Machine-learning estimates, not calculations

compound, symmetry, system, functional, result
diamond-cubic germanium, -, "P interstitial migration, +3 charge state", ML-r2SCAN, migration barrier 1.29 eV
monoclinic ordered Hf0.5Zr0.5O2, #7, "Al-Co pair (Al_Zr–Co_i), ordered alloy structure", surrogate HSE06, "E_bind (Al_Zr^-1 + Co_i^+3 ⇌ (Al_Zr–Co_i)^+2, positive if bound) 1.53 eV"